# ML estimates for known or invented materials

Ga0.625In0.375As/Ga0.8125In0.1875Sb interface, pseudomorphic on Ge(110) by ML-HSE06 + SOC (remark: this method failed a lab check) → band offset CBM(In0.1875Ga0.8125Sb) − CBM(In0.375Ga0.625As) 0.12 eV
In0.8125Ga0.1875As0.875Sb0.125/InAs interface, pseudomorphic on InAs(001) by ML-HSE06 + SOC (remark: this method failed a lab check) → band offset VBM(In0.8125Ga0.1875As0.875Sb0.125) − VBM(InAs) 0.14 eV
amorphous SiO2–HfO2 dielectric stack incorporating a layer of Li–In–O with cation fractions of 75% Li and 25% In by ML-DFT (r2SCAN) (remark: a learned potential made the glass; this method failed a lab check; the HfO2 is largely crystalline) → threshold-voltage change (ΔVTH) -0.760 V
Zr3Ag2B4 (space group R-3m, no. 166), (0001) surface by ML-DFT (r2SCAN) → WF 3.68 eV
amorphous Ge23As10Se57Te10 by ML-r2SCAN with HSE06's shift (remark: a learned potential made the glass; this method failed a lab check) → predicted optical gap E_opt from Tauc extrapolation 1.44 eV
amorphous Hf25.4Al6.2Zr2.7O65.6 by ML-DFT (r2SCAN) (remark: a learned potential made the glass) → static dielectric constant ε0 17.9
F-43m AlAs(110) on Pm-3m BaSnO3(100) by ML-r2SCAN+rVV10 with HSE06 band edges → band offset VBM(AlAs) − VBM(BaSnO3) 2.43 eV
Sc2Al4CuSn2Pd3 (space group P42/n, no. 86) by ML-DFT (r2SCAN) → E_f -0.63 eV/atom
In4Ag (space group P4/nbm), Ag and In on each other's sites, charge: 0 by ML-DFT (r2SCAN) → defect formation energy E_form of a closely spaced antisite pair 0.21 eV
cubic V3Sn(110) on top of tetragonal Hg2GeSe4(001) by ML-r2SCAN+rVV10 (remark: this method failed a lab check) → ideal work of separation 3.63 J m-2
NaTl3W2O8 (space group P-3m1, no. 164), (01-12) surface by ML-DFT (r2SCAN) → surface energy σ 0.24 J m-2
CaCd4S5 (space group P2/m, no. 10) by ML-r2SCAN+rVV10 → effective hole mass 0.87 m_e